Machine-learning estimates, not calculations

Formula	Method	Remark	Work of separation [J/m²]
Fm-3m ZrB12(110) on P63/mcm Ti5Si3(10-10)	ML-r2SCAN+rVV10	-	5.3
Pm-3n Mo3Ge(111) on P-3m1 SnSe2(0001)	ML-r2SCAN+rVV10	this method failed a lab check: work of separation	3.3
cubic Ir(111)/orthorhombic YSi(111)	ML-r2SCAN+rVV10	-	4.1
monoclinic Co2Al9(001)/B2 ErMg(100)	ML-r2SCAN+rVV10	-	3
orthorhombic FeAl6(111)/hexagonal Pd2Ge(10-10)	ML-r2SCAN+rVV10	-	3.1
rhombohedral Y2C(0001)/fcc Pt(111)	ML-r2SCAN+rVV10	-	4.7
Pm-3m HoHg(100) on Fm-3m Cu(111)	ML-r2SCAN+rVV10	-	3
hexagonal BaAg5(11-21)/tetragonal Hf3Te2(001)	ML-r2SCAN+rVV10	-	0.8
C15 LuIr2(111)/CsCl-type LiTl(100)	ML-r2SCAN+rVV10	-	2.6
P63/mmc PtSn(10-11) on P63/mmc C(0001)	ML-r2SCAN+rVV10	-	0.5
ε-ZnO2H2(001)/orthorhombic GeF2(101)	ML-r2SCAN+rVV10	-	0.7
trigonal PtSe2(0001)/rhombohedral Sb2TeSe2(0001)	ML-r2SCAN+rVV10	this method failed a lab check: work of separation	0.3